Estimated by a model fitted to DFT

TaTe2(20-1) on top of Pt(111) | ML-estimated r2SCAN+rVV10 | separation work: 1.6 J/m²